Estimates, from a fitted model

# ML-estimated thermal conductivity [W/(m K)]; ML-estimated bulk modulus [GPa]; ML-estimated Debye temperature Θ_D [K]; ML-estimated enthalpy of formation [eV/atom]; ML-estimated Hill shear modulus [gigapascals]
ordered Al₀.₂In₀.₈Sb: 4.87 48.6 218 -0.18 23.9
MgP₂Ge: 21.5 71 400 -0.41 32.9
AuF (#216): 2.17 32.9 107 -0.52 6.8
SeF₆: 1.47 6.9 152 -1.6 4.27
Sn₄LaNa₂: 4.99 40.2 208 -0.43 20.7
ZnHfSi: 21.2 130 409 -0.61 88
Lu₂Pr₂Yb₂Si₆O₂₁: 3.62 145 470 -3.5 64
InSiS₃: 1.61 36.0 248 -0.77 19.0
AlCo₂Ce₂: 3.65 77 234 -0.37 29.3
Mg₂Ge₀.₅Si₀.₅: 4.09 54 521 -0.30 47.4
Tl₄GeTe₃: 0.472 27.1 122 -0.26 13.2
HfSe5: 3.38 27.5 156 -0.74 13.4
Ca₂Li₃Ge₂SbP₄: 2.51 48.7 350 -0.70 31.0
P-1 Ca2Zn7F18: 2.35 80 376 -3.0 29.2
Ca2Zn3Pd2F18: 1.63 44.5 328 -2.5 24.7
LiBrO₃: 1.43 30.4 322 -0.74 19.4
LaSb₆W₃ClO₁₉: 1.19 50 283 -1.9 29.4
Sb₃O₂Br₅: 0.74 15.9 142 -0.9 9.0
Dy₀.₅Er₀.₅ClO: 2.98 74 291 -3.4 35.3
Ti₀.₇₅₅₂Sn₀.₂₅₁₇S₂: 2.85 45.1 308 -1.2 27.4
RbCsSe: 0.72 15.1 123 -1.3 6.0
W₅Eu₂O₁₈: 3.10 94 335 -2.5 47.0
Co₂CsO₂: 2.87 45.7 238 -1.3 21.6
CuAl0.48Sn1.52S4: 1.38 69 299 -0.64 32.3